Predictions of a model fitted to DFT (not calculations).

We ran ML-HSE06 hybrid DFT on AgBi2O3F [P2_1/m] and found that its ion-clamped dielectric constant is 5.10.
When TlYP2S6 [P2_1] is calculated with ML-r2SCAN meta-GGA, the ion-clamped dielectric constant is 5.61.
We ran ML-r2SCAN meta-GGA on K4WO5 [P-1] and found that its r2SCAN-calculated ε_inf is 2.89.
When BaZrF6 [Fm-3m] is calculated with ML-HSE06 hybrid DFT, the ion-clamped dielectric constant is 1.86.
When Pb3Ge2TeO9 [Cm] is calculated with ML-HSE06 hybrid DFT, the ion-clamped dielectric constant is 4.49.
When BaPdRhO6 [P312] is calculated with ML-PBEsol+U, the ion-clamped dielectric constant is 11.7.
We ran ML-r²SCAN and r²SCAN+rVV10 on Pb9Se2S4I6 [P-3m1] and found that its ion-clamped dielectric constant is 8.3.
When K4PtSn9 [I4mm] is calculated with ML-HSE06 hybrid DFT, the ion-clamped dielectric constant is 11.8.
When Ag4P2Se7 [C2/c] is calculated with ML-r2SCAN meta-GGA, the ion-clamped dielectric constant is 7.87.
When Fr3SiF7 [P4/mbm] is calculated with ML-HSE06 hybrid DFT, the ion-clamped dielectric constant is 2.25.
We ran ML-r²SCAN and PBEsol+U on Mg2MnAs2 [P4_2/m] and found that its ion-clamped dielectric constant is 10.9.
When ZrAl4GaAgSe11 [P6_3/m] is calculated with ML-HSE06 hybrid DFT, the ion-clamped dielectric constant is 7.43.
We ran ML-r²SCAN+U and HSE06 on KFeF4 [Pbcm] and found that its ion-clamped dielectric constant is 2.23.
When KTl2NbO4 [P1] is calculated with ML-r2SCAN meta-GGA, the r2SCAN-calculated ε_inf is 3.99.
We ran ML-r²SCAN and r²SCAN+rVV10 on Rb8As2Se [Pmc2_1] and found that its ion-clamped dielectric constant is 5.58.
When Si3N4 [I-43d] is calculated with ML-r2SCAN meta-GGA, the ion-clamped dielectric constant is 4.22.